A machine-learned model estimated all of the following values to approximate the stated functional; they are not calculations or measurements. Some random noise has been added.

Entry for the aluminum adatom adjacent to scandium substituting for Mo in ML MoSe2: estimated hybrid DFT (HSE06) pair binding strength (energy by which the neutral pair lies below its separate neutral constituents) = about 2.3 eV.
Next is the Os/Ge (111) interface with an interstitial chromium atom (remark: an idealized interface), where estimated DFT (r2SCAN) puts the segregation energy (dopant energy at the best interface site minus that inside the semiconductor) at -3.1 eV.
In the estimated hybrid DFT (HSE06) description of one titanium atom in an interstitial position held at the B3V cluster in diamond-cubic germanium (remark: all defects neutral), the binding energy of the added interstitial is 4.4 eV.
Density functional theory with estimated DFT (r2SCAN) puts the relaxed separation energy per unit area for a film of Ir (001) on TiN (001) (rock salt structure) with manganese at 0.55 monolayer coverage at the interface (remark: not checked against measurements) at 2.7 J/m².
The value we adopt for the estimated DFT (r2SCAN) relaxed separation work of Bi (0001) deposited over 9.9e14 sulfur atoms per square centimetre on TaN (10-10) (tungsten carbide structure) (remark: not checked against measurements) is 0.16 J/m².
With the estimated DFT (r2SCAN) functional, the segregation energy (final minus initial energy as the dopant leaves the semiconductor interior for the best interface site) for a single oxygen interstitial placed at the IrGe-on-Ge (110) interface (remark: an idealized interface) works out to -1.02 eV.
For the P2V complex in Si after capturing interstitial gold, the capture energy (drop in energy on adding one neutral interstitial to the neutral cluster) at the estimated hybrid DFT (HSE06) level of theory is about 5.2 eV.
